Machine-learning estimates, not calculations

LiF(100) (Fm-3m) covered by ErSb(100) (Fm-3m) by ML-estimated r²SCAN+rVV10 (remark: this method failed a lab check: work of separation) → work of interfacial separation 0.35 J m-2